compound & space group & case & functional & remark & result \\
\hline
GeAs2Te4 & R-3m & (0001) surface plane, from the bulk band edges & ML-r²SCAN & - & ionization energy 4.59 eV \\
ScTi7O12 & Pca21 & (101) surface & ML-r²SCAN & - & surface energy 1.27 J/m^2 \\
GaLa2B3P6 & P-4m2 & - & ML-HSEsol & without LO-TO splitting & highest-frequency Γ mode without LO–TO splitting 733 cm⁻¹ \\
polar orthorhombic HfO2 & Pca2_1 & Al replacing Hf (AlHf), under the most favorable growth conditions for the defect & ML-r2SCAN with HSE06 band edges & further charges may be stable & formation energy (EF = Eg/2) 0.87 eV \\
Fe66B22Ni12 glass & - & - & ML-r²SCAN & a learned potential made the glass & E_form 0.01 eV/atom \\
MnZrAs2O8 & P-31c & - & ML-r2SCAN+U & without LO-TO splitting & highest-frequency Γ mode without LO–TO splitting 901 cm⁻¹ \\
In0.3125Al0.6875As0.1875P0.8125/In0.3125Al0.5625Ga0.125P on GaAs0.125P0.875(001) & - & - & ML-HSE06 + SOC & this method failed a lab check & CBO (second layer relative to the first layer) 0.07 eV \\
Sb37As23Hf40 glass & - & - & ML-r2SCAN+rVV10 & a learned potential made the glass & E_form -0.49 eV/atom \\
Sn3Ca3Se4S2 & Cc & (20-1) surface plane & ML-r2SCAN+rVV10 & - & ionization energy 4.51 eV \\
amorphous hafnium oxide covered by crystalline TaZrN2 & - & - & ML-r²SCAN & a learned potential made the glass & unrelaxed work of separation 1.23 J/m^2 \\
TiSrLu2O6 & Fm-3m & - & ML-r²SCAN & - & orientation-averaged linear expansion coefficient α(300 K) 8.8 ppm/K \\
Ni2LaKB2S6 & P1 & - & ML-HSE & without LO-TO splitting & highest-frequency Γ mode without LO–TO splitting 947 cm⁻¹ \\
Si3BN5 & R-3 & - & ML-r²SCAN & - & effective mass of holes 1.76 mₑ \\
IrGa on c-BN(001) & - & - & ML-r2SCAN with HSE06 band edges & this method failed a lab check & n-type Schottky barrier height 3.35 eV \\
Y2TiSnO6 & Ima2 & (211) surface & ML-r2SCAN+rVV10 & - & ionization energy 4.98 eV \\
Cu2RhSr2 & Immm & - & ML-r²SCAN & - & Drude plasma energy ħΩ_p 3.91 eV \\
Gd3Y13O24 & C2 & (110) surface & ML-r²SCAN & - & surface energy 1.27 J/m^2 \\
Si33As29P11Nb27 glass & - & - & ML-r²SCAN & a learned potential made the glass & zero-frequency dielectric constant 17.7 \\
CdBeGe2Sb4 & I-42m & - & ML-r2SCAN+rVV10 & - & ΔEf 0.04 eV/atom \\
TaNb3Mn8 & P3m1 & - & ML-r²SCAN & - & bulk modulus B 110 GPa \\
Si5O25P6 & R-3 & interstitial H atom (H(i)), under the most favorable growth conditions for the defect & ML-r2SCAN with HSE06 band edges & further charges may be stable & formation energy (EF = Eg/2) 1.84 eV \\
amorphous Hf82Zr11Si7 oxide & - & - & ML-r²SCAN & a learned potential made the glass & zero-frequency dielectric constant 18.4 \\
GaRuNb & P-62m & (20-21) surface plane & ML-RPBE & - & energy of chlorine adsorption with the revised Perdew–Burke–Ernzerhof (RPBE) functional -1.79 eV \\
Sr3Mg18Mn8CrO30 & C2 & (111) surface & ML-r2SCAN+U & - & surface energy 1.19 J/m^2 \\
LaGe2 & Cmcm & diffusion of interstitial Ge, path: the easiest & ML-r2SCAN on a learned potential's paths & - & migration barrier 0.24 eV \\
Hf & P6_3/mmc & dilute Ga solute & ML-r²SCAN & - & heat of solution ΔH_sol from the pure element -0.61 eV \\
Co5Ge3 & Pbam & (110) surface plane & ML-RPBE & - & energy of nitrogen adsorption with the revised Perdew–Burke–Ernzerhof (RPBE) functional -0.10 eV \\
a-SiO2/(Yb,Ge)Ox/a-HfO2 (Yb:Ge = 75:25 in the interlayer) & - & - & ML-r²SCAN & a learned potential made the glass; this method failed a lab check; the HfO2 is largely crystalline & threshold-voltage change (ΔVTH) -0.212 V \\
Ba5Hg5As4P6O35 & R-3m & - & ML-r²SCAN & - & high-frequency dielectric constant 3.33 \\
Cr5Mn2SbO12 & P-3m1 & (10-10) surface plane & ML-r²SCAN & - & surface energy 1.60 J/m^2 \\
La5Zr3ZnSi4Ni4 & Pmm2 & - & ML-r²SCAN & - & Drude plasma energy ħΩ_p 2.13 eV \\
Mg6Si2C & Fm-3m & (311) surface plane & ML-r²SCAN & - & vacuum work function 3.53 eV \\